Surrogate-model predictions

Crystal; Space group; System; Functional; Remark; Result
alpha-CaF2; -; single Mg atom replacing Ca and a single As atom replacing F on neighbouring sites; ML-predicted HSE06; shallow levels aren't counted; E(+1/0) − E_VBM 3.78 eV
HfO2; Pca21; substitutional W on the Hf site immediately neighbouring a single O vacancy; ML-predicted HSE06; shallow levels aren't counted; transition level above valence band (-4/-6) 5.83 eV